These calculated values have been blurred a little, so none is exact.

Next is the Si-Ti pair (SiAl–TiAl) in sapphire (aluminum(III) oxide), where approximate r2SCAN puts the charge-state transition level (0/+) referenced to the VBM at about 4.71 eV.
Our approximate HSE06 estimate of the metastable charge-state transition level (2−/−) referenced to the VBM for the Mg-Sn pair (MgHf–SnHf) in monoclinic hafnium(IV) oxide is about 1.2 eV.
If approximate HSE06 is used for the H-H pair (Hᵢ–Hᵢ) in molybdenite (moly disulfide) (No. 194), the resulting complex binding energy for neutral defects (positive = bound) is 2.3 eV.
Approximate r2SCAN+rVV10 with HSE06 band edges | a bilayer with PtTe₂ on top of HfSe₂ (remark: unreliable, as it has next to no gap; this method failed a lab check: barrier for holes) | VBM of the bottom layer relative to the top layer | about -0.68 eV
Question: For the Te-vacancy pair (TeAs–VGa) in CuAu-I ordered In₀.₅Ga₀.₅As (an ordered alloy), what is the charge-state transition level (2−/−) under the CBM in approximate HSE06? Answer: 0.63 eV.
The approximate HSE06 number for the charge-state transition level (2+/3+) referenced to the VBM of the Al-vacancy pair (AlMg–VO) in rock salt magnesium monoxide is about 2.1 eV.
